Estimated by a model fitted to DFT

formula  method  remark  interfacial work of separation [J/m^2]
I4/mmm Gd2BiO2(101) on P63/mmc Tm(10-10)  ML-estimated r2SCAN+rVV10  -  2.5
Fm-3m VH2(111) on Fm-3m Ar(111)  ML-estimated r2SCAN+rVV10  this method failed a lab check: work of separation  0.17
PrHg(110)/Ta4AlC3(0001) interface  ML-estimated r2SCAN+rVV10  -  2.78
Ti2AlN(0001)/ZrB2(10-11) interface  ML-estimated r2SCAN+rVV10  -  4.14